Estimates for ideal, clean interfaces

| Formula | Functional | Remark | Interface separation energy [J/m2] |
|---|---|---|---|
| P6/mmm ScB2(10-11) on Pnma NiSi(001) | surrogate r2SCAN+rVV10 | - | 2.89 |
| HfN(100) grown on NaRhO2(10-14) | surrogate r2SCAN+rVV10 | this method failed a lab check: work of separation | 3.36 |
| Ni3C(10-14) grown on HfMo2(111) | surrogate r2SCAN+rVV10 | - | 5.28 |
| IrO2(100) grown on AgInO2(11-20) | surrogate r2SCAN+rVV10 | this method failed a lab check: work of separation | 1.79 |
| ZrRu(111) grown on TaSi2(0001) | surrogate r2SCAN+rVV10 | - | 4.92 |
| AlTi4N3(0001) grown on TbZn(110) | surrogate r2SCAN+rVV10 | - | 3.26 |
| Cu3Ge(001) grown on Ti2InN(0001) | surrogate r2SCAN+rVV10 | - | 4.04 |
| Na2HgO2(001) grown on LiZnN(110) | surrogate r2SCAN+rVV10 | - | 1.05 |
| BaZrO3(110) grown on PbS(110) | surrogate r2SCAN+rVV10 | - | 1.02 |
| RuB2(001) grown on In(001) | surrogate r2SCAN+rVV10 | - | 2.63 |
| Pbcn V2C(110) on R-3c GaF3(01-12) | surrogate r2SCAN+rVV10 | this method failed a lab check: work of separation | 2.59 |
| Be(10-11) grown on Rh(110) | surrogate r2SCAN+rVV10 | - | 5.24 |